Estimates from a network trained on simulations for known or invented materials (not first-principles results):

Task: estimate the ML-r2SCAN meta-GGA result for Ca3Zn4P2 [P-62m].
Answer: bulk elastic modulus 61 GPa

Q: What does ML-r2SCAN meta-GGA give for CuAl2VN4 [I-42m]?
A: The bulk elastic modulus is 205 GPa.

Task: estimate the ML-r2SCAN meta-GGA result for Sr4PI5 [C2/m].
Answer: bulk elastic modulus 17.6 GPa

Q: What does ML-r2SCAN meta-GGA give for triclinic Ba2Mg4Sc12Ir6Au5 [P1, no. 1]?
A: The bulk elastic modulus is 67 GPa.

Q: What does ML-r2SCAN meta-GGA give for orthorhombic La6Mg3FeNiP10 [Cccm, no. 66]?
A: The bulk elastic modulus is 77 GPa.

Task: estimate the ML-r2SCAN meta-GGA result for cubic intermetallic Cu2ZrAl [Fm-3m, no. 225].
Answer: bulk elastic modulus 141 GPa

Q: What does ML-r2SCAN meta-GGA give for hexagonal intermetallic CaPd2Sn [P63/mmc, no. 194]?
A: The bulk elastic modulus is 73 GPa.

Task: estimate the ML-r²SCAN+rVV10 result for tetragonal DyGeSe [P4/nmm, no. 129].
Answer: bulk elastic modulus 83 GPa

Q: What does ML-r2SCAN meta-GGA give for Hf3Ta3N [Fd-3m]?
A: The bulk elastic modulus is 175 GPa.

Task: estimate the ML-r2SCAN meta-GGA result for Pd7ZrFe8 [P63/m].
Answer: bulk elastic modulus 167 GPa

Task: estimate the ML-r2SCAN meta-GGA result for monoclinic rubidium titanium nitride Rb5Ti12N18 [P2/m, no. 10].
Answer: bulk elastic modulus 134 GPa

Q: What does ML-r²SCAN+rVV10 give for triclinic C12H24LaN10O8 [P-1, no. 2]?
A: The bulk elastic modulus is 20.4 GPa.